## Hf2Tl4Zn4Ag2O13 (space group P-1, No. 2), substitutional F on the O site (FO)
ML-DD-RSH-CAM results
remark: further charges may be stable
(+1/0) thermodynamic transition level below the conduction band edge: 0.29 eV

## Ga2Sc2As2O9 (space group Pbam, No. 55), substitutional Se on the As site (SeAs)
ML-HSE06 hybrid DFT results
remark: further charges may be stable
(+1/0) thermodynamic transition level below the conduction band edge: 2.27 eV

## calcium magnesium oxide (Ca2MgO3) (space group P-3m1, No. 164), substitutional Yb on the Ca site (YbCa)
ML-HSE06 hybrid DFT results
remark: further charges may be stable
(+1/0) thermodynamic transition level below the conduction band edge: 1.85 eV

## sodium platinum hydride (Na2PtH6) (space group Fm-3m, No. 225), substitutional Mg on the Na site (MgNa)
ML-r²SCAN with HSE06 band edges results
remark: further charges may be stable
(+1/0) thermodynamic transition level below the conduction band edge: 0.12 eV

## CuHgSeBr (space group Pmma, No. 51), substitutional F on the Se site (FSe)
ML-DD-RSH-CAM results
remark: further charges may be stable
(+1/0) thermodynamic transition level below the conduction band edge: 1.58 eV

## calcium monoaluminate (space group Pnma, No. 62), substitutional F on the O site (FO)
ML-HSE06 hybrid DFT results
remark: further charges may be stable
(+1/0) thermodynamic transition level below the conduction band edge: 0.42 eV

## C8H4F3I (space group P21/c), H vacancy
ML-HSE06 hybrid DFT results
remark: further charges may be stable
(+1/0) thermodynamic transition level below the conduction band edge: 3.18 eV

## osmium sesquisilicide (space group Pbcn, No. 60), H interstitial (H_{i})
ML-r²SCAN with HSE06 band edges results
remark: further charges may be stable
(+1/0) thermodynamic transition level below the conduction band edge: 0.00 eV

## Ga2Al2As2O9 (space group Pbam), Cu on Ga's site
ML-HSE06 hybrid DFT results
remark: further charges may be stable
(+1/0) thermodynamic transition level below the conduction band edge: 4.63 eV

## Ca2GeSiN4 (space group I-4, No. 82), substitutional Sb on the Ge site (SbGe)
ML-r²SCAN with HSE06 band edges results
remark: further charges may be stable
(+1/0) thermodynamic transition level below the conduction band edge: 1.56 eV

## Al5C3N (space group P63/mmc), Ni on Al's site
ML-r²SCAN with HSE06 band edges results
remark: further charges may be stable
(+1/0) thermodynamic transition level below the conduction band edge: 2.08 eV

## Cd4Te3Se (space group P-43m), In on Cd's site
ML-r²SCAN+rVV10 with HSE06 band edges results
remark: further charges may be stable
(+1/0) thermodynamic transition level below the conduction band edge: 0.00 eV

## ScPSe3S (space group P-1, No. 2), substitutional F on the Se site (FSe)
ML-HSE06 hybrid DFT results
remark: further charges may be stable
(+1/0) thermodynamic transition level below the conduction band edge: 1.12 eV

## cesium lutetium copper sulfide (CsLu2CuS4) (space group Cmcm, No. 63), antisite Cs on the Lu sublattice (CsLu)
ML-r²SCAN+rVV10 with HSE06 band edges results
remark: further charges may be stable
(+1/0) thermodynamic transition level below the conduction band edge: 1.88 eV

## thortveitite-type indium pyrosilicate, native O interstitial (O_{i})
ML-HSE06 hybrid DFT results
remark: further charges may be stable
(+1/0) thermodynamic transition level below the conduction band edge: 3.22 eV

## Ga8SbAs7 (space group F-43m, No. 216), native Sb interstitial (Sb_{i})
ML-HSE06 hybrid DFT results
remark: further charges may be stable
(+1/0) thermodynamic transition level below the conduction band edge: 0.51 eV

## barium mercury fluoride (Ba2HgF6) (space group Cmce, No. 64), substitutional Sr on the Hg site (SrHg)
ML-r²SCAN with HSE06 band edges results
remark: further charges may be stable
(+1/0) thermodynamic transition level below the conduction band edge: 4.12 eV

## Li6NCl3 (space group Ibca, No. 73), substitutional Pd on the Li site (PdLi)
ML-r²SCAN with HSE06 band edges results
remark: further charges may be stable
(+1/0) thermodynamic transition level below the conduction band edge: 2.14 eV

## magnesium telluride (space group P6_3mc, No. 186), antisite Mg on the Te sublattice (MgTe)
ML-HSE06 hybrid DFT results
remark: further charges may be stable
(+1/0) thermodynamic transition level below the conduction band edge: 1.39 eV

## AgInSeS (space group Cc, No. 9), substitutional Br on the Se site (BrSe)
ML-HSE06 hybrid DFT results
remark: further charges may be stable
(+1/0) thermodynamic transition level below the conduction band edge: 0.00 eV

## LuScSe3 (space group C2/m), Zr on Sc's site
ML-r²SCAN+rVV10 with HSE06 band edges results
remark: further charges may be stable
(+1/0) thermodynamic transition level below the conduction band edge: 0.04 eV

## barium magnesium arsenide (Ba2MgAs2) (space group Cmc2_1, No. 36), substitutional S on the As site (SAs)
ML-r²SCAN+rVV10 with HSE06 band edges results
remark: further charges may be stable
(+1/0) thermodynamic transition level below the conduction band edge: 0.02 eV

## Cd4BeS5 (space group I-4), Al on Be's site
ML-r²SCAN with HSE06 band edges results
remark: further charges may be stable
(+1/0) thermodynamic transition level below the conduction band edge: 0.03 eV

## silicon(IV) sulfide (space group Fdd2, No. 43), substitutional Cl on the S site (ClS)
ML-DD-RSH-CAM results
remark: further charges may be stable
(+1/0) thermodynamic transition level below the conduction band edge: 2.01 eV

## Mg2Cd2Te3Se (space group C2, No. 5), substitutional La on the Mg site (LaMg)
ML-r²SCAN+rVV10 with HSE06 band edges results
remark: further charges may be stable
(+1/0) thermodynamic transition level below the conduction band edge: 0.06 eV

## strontium iron oxide (Sr2Fe2O5) (space group C2/m, No. 12), substitutional Ca on the Sr site (CaSr)
ML-r²SCAN with HSE06 band edges results
remark: further charges may be stable
(+1/0) thermodynamic transition level below the conduction band edge: 3.12 eV

## TaI2Cl2 (space group Immm, No. 71), substitutional O on the Cl site (OCl)
ML-r²SCAN+rVV10 with HSE06 band edges results
remark: further charges may be stable
(+1/0) thermodynamic transition level below the conduction band edge: 1.48 eV

## barium bismuth oxide (Ba2Bi2O5) (space group Ima2, No. 46), antisite Bi on the Ba sublattice (BiBa)
ML-r²SCAN with HSE06 band edges results
remark: further charges may be stable
(+1/0) thermodynamic transition level below the conduction band edge: 0.35 eV

## As3N5 (space group C2/c, No. 15), substitutional O on the N site (ON)
ML-r²SCAN with HSE06 band edges results
remark: further charges may be stable
(+1/0) thermodynamic transition level below the conduction band edge: 1.29 eV

## AgMgGaSe3 (space group Cm), Al on Mg's site
ML-HSE06 hybrid DFT results
remark: further charges may be stable
(+1/0) thermodynamic transition level below the conduction band edge: 0.01 eV

## Cu2HgGeS4 (space group Pmn21), Mg on Cu's site
ML-DD-RSH-CAM results
remark: further charges may be stable
(+1/0) thermodynamic transition level below the conduction band edge: 0.04 eV

## MgZnO2 (space group P3m1), Nb on Mg's site
ML-HSE06 hybrid DFT results
remark: further charges may be stable
(+1/0) thermodynamic transition level below the conduction band edge: 0.18 eV